A neutral Ag vacancy in AgCdIn2 (P4/mmm) (Ag-rich) was studied in ML-r2SCAN meta-GGA, where its defect formation energy equals 0.09 eV.
Within ML-HSE06 hybrid DFT, a (0001)-oriented surface of VTcFr6 (R-3) (from the bulk band edges) is found to have an ionization energy of 2.43 eV.
Within ML-HSE06 hybrid DFT, Ni2VLa3 (P21/m) is found to have a predicted band gap of 0.00 eV.
Within ML-r2SCAN meta-GGA, amorphous Zr64Ta21Si7Ti8 (remark: a learned potential made the glass) is found to have a formation energy of 0.02 eV/atom.
Within ML-r2SCAN meta-GGA, a (100)-oriented surface of K4Pu2AlCr3Se3S9 (C2/m) is found to have a surface energy of 0.39 J/m2.
Within ML-r2SCAN meta-GGA, a (010)-oriented surface of CaMgPt2 (Pmmm) is found to have a surface energy of 1.12 J/m2.
C22H34N2Cd2O20 (P-1) was studied in ML-r²SCAN+rVV10, where its mean electron mass equals 7.5 m_e.
Within ML-r²SCAN+rVV10, Ge/Sn-doped ZnO glass (13 cation % Ge and 6 cation % Sn) (remark: a learned potential made the glass) is found to have a density of 5.48 g/cm³.
F_O in K2SrP4O12 (I-4) was studied in ML-HSE06 hybrid DFT (remark: further charges may be stable), where its transition level above valence band (0/-1) equals 4.65 eV.
La4ZnSn3 (Pmm2) was studied in ML-r2SCAN meta-GGA, where its shear modulus equals 30.7 GPa.
Within ML-r²SCAN+rVV10, Na3Cr2TiSe6 (C2/m) is found to have a hole mass of 2.52 m_e.
Ta2AlC on a GaSb(110) substrate was studied in ML-r²SCAN with HSE06 band edges (remark: this method failed a lab check), where its electron barrier equals 0.13 eV.
Within ML-HSE06+SOC, InAs/Al0.125Ga0.875As0.375Sb0.625 on InP(001) (remark: this method failed a lab check) is found to have a hole barrier from the first layer into the second of -0.32 eV.
TlVO2F2 (Cmcm) was studied in ML-r²SCAN+rVV10, where its predicted band gap equals 2.52 eV.
melt-quenched amorphous GeSbSeS (atomic ratio Ge:Sb:Se:S = 38:13:15:34) was studied in ML-HSE06 hybrid DFT (remark: a learned potential made the glass), where its predicted gap without tail states equals 1.87 eV.
cubic ZnS(110) on a Ho(10-10) substrate was studied in ML-r²SCAN+rVV10 (remark: this method failed a lab check), where its work of separation equals 2.51 J/m².
Cu5AuAg (P4/mmm) was studied in ML-r2SCAN meta-GGA, where its predicted band gap equals 0.00 eV.
Within ML-r²SCAN+U, GeNi3S6 (Cmmm) is found to have a plasma frequency of 1.35 eV.
Within ML-r²SCAN and r²SCAN+rVV10, Si3Ge2As2P4 (C222_1) is found to have an electronic permittivity of 10.3.
A (010)-oriented surface of NaGaSeS (I2_12_12_1) (from the bulk band edges) was studied in ML-HSE06 hybrid DFT, where its ionization energy equals 6.35 eV.
Within ML-r2SCAN meta-GGA, a neutral Os vacancy in Er8Os5Ag3 (Pm-3m) (Os-rich) is found to have a defect formation energy of 0.28 eV.
Within ML-HSE06 hybrid DFT, Rh_Zn in ordered Cd0.5Zn0.5Te (I-42d) (remark: further charges may be stable) is found to have a transition level above valence band (+1/0) of 0.22 eV.
Within ML-r2SCAN meta-GGA, ScGa3 on an InGaAs2(001) substrate is found to have an interface energy of 0.25 J/m².
Cu7PS6 (P2_13) (at 300 K) was studied in ML-r²SCAN+rVV10, where its isotopically pure lattice thermal conductivity equals 0.65 W/(m K).